Calculated results with some random noise added

{"formula": "ZnTe", "case": "-1 state of interstitial Br, zinc-blende", "xc": "approximate r2SCAN", "migration barrier (in all three dimensions) [eV]": 0.73}
{"formula": "α-Al2O3", "case": "In(i) carrying total charge +1", "xc": "approximate r2SCAN", "energy barrier for diffusion (excluding formation) (along [0 0 1]) [eV]": 1.5}
{"formula": "anatase TiO2", "case": "S_O + V_O complex in charge state +2", "xc": "approximate r2SCAN", "migration barrier (in all three dimensions) [eV]": 2.36}
{"formula": "cubic BN", "case": "Cl in interstitial configuration, q = -1", "xc": "approximate HSE06", "remark": "The final single points moved r2SCAN's barrier by +0.13 eV, so it depends on the k-points, or on which electronic state a run finds; At the highest saddle the closed shell isn't the lowest electronic state; If the spin changes on the way, to 2 unpaired electrons, the barrier in r2SCAN in the smaller cell could be as low as 2.69 eV", "rate-limiting migration barrier (in all three dimensions) [eV]": 2.84}
{"formula": "ZrSiO4", "case": "diffusing Na interstitials with charge +1, zircon-type", "xc": "approximate r2SCAN", "migration enthalpy (along [0 0 1]) [eV]": 0.18}
{"formula": "Si2N2O", "sg": "Cmc21", "case": "Pd interstitial with charge +1, orthorhombic, unpaired electrons: 1", "xc": "approximate r2SCAN", "long-range migration barrier (along [0 0 1]) [eV]": 0.41}
{"formula": "ZrO2", "case": "F(i), q = -1, tetragonal", "xc": "approximate r2SCAN", "remark": "With this defect the whole of the smaller supercell can distort from the tetragonal structure, and fall in r2SCAN by 0.4 eV", "migration barrier (in all three dimensions) [eV]": 0.82}
{"formula": "AlN", "case": "+2 state of Ta on interstitial sites, wurtzite, unpaired electrons: 1", "xc": "approximate r2SCAN", "migration barrier (within the (0 0 1) plane) [eV]": 1.33}
{"formula": "Si", "sg": "Fd-3m", "case": "interstitially diffusing Na in the +1 charge state, diamond-cubic", "xc": "approximate r2SCAN", "migration enthalpy (in all three dimensions) [eV]": 0.72}
{"formula": "ZnSe", "sg": "F-43m", "case": "vacancy-mediated sodium diffusion, zinc-blende, on Zn's site, paired with a vacancy of Zn, charge -3", "xc": "approximate r2SCAN", "remark": "The guest and the vacancy have formal charges of one sign, so they may repel, and be kept together only by the definition; In r2SCAN a form with the empty site further from the guest, or the host further rearranged, lies up to 0.2 eV below the lowest compact form; The r2SCAN search in 128 sites also met a path whose top is at only about 1.0 eV", "migration barrier (in all three dimensions) [eV]": 0.74}
{"formula": "InGaAs2", "case": "Pt interstitial, q = +1, ordered zinc-blende, unpaired electrons: 1", "xc": "approximate r2SCAN", "remark": "The search reached its limit of time before it had tried every likely hop, so a lower path is likelier than usual", "kinetic barrier to long-range diffusion (at least along [1 -1 0]) [eV]": 0.9}
{"formula": "WSe2", "sg": "P63/mmc", "case": "interstitial Zn diffusion, bulk 2H, charge +2", "xc": "approximate r2SCAN", "migration barrier (within the (0 0 1) plane) [eV]": 1.16}
{"formula": "La2O3", "sg": "P-3m1", "case": "interstitially diffusing N, q = +3, hexagonal", "xc": "approximate HSE06", "migration barrier (within the (0 0 1) plane) [eV]": 0.52}
{"formula": "ZnO", "case": "+1 state of the interstitial H atom, wurtzite", "xc": "approximate r2SCAN", "rate-limiting migration barrier (in all three dimensions) [eV]": 0.97}
{"formula": "YOF", "sg": "R-3m", "case": "Hf substituting Y and migrating via a Y vacancy with charge -2, rhombohedral", "xc": "approximate HSE06", "energy barrier for diffusion (excluding formation) (within the (0 0 1) plane) [eV]": 2.65}
{"formula": "AlAs", "sg": "F-43m", "case": "interstitial Br diffusion, zinc-blende, charge +1", "xc": "approximate r2SCAN", "migration barrier (in all three dimensions) [eV]": 1.2}